Rough figures, taken from calculations and perturbed at random

- HfO2, C on interstitial sites carrying total charge -2, monoclinic: approximate r2SCAN rate-limiting migration barrier (within the (1 0 0) plane) 2.28 eV
- tetragonal SrTiO3, nearest-neighbour pair of the Mg-on-Ti substitution and the Na_Sr substitutional defect: approximate HSE06 (remark: sensitive to the host's soft mode; the perfect host can distort, which the reference lacks; the host may rearrange around Mg_Ti–Na_Sr(0); the host may rearrange around Mg_Ti(0)) binding energy associated with Mg_Ti(0) + Na_Sr(-1) + h⁺ → Mg_Ti–Na_Sr(0) 0.56 eV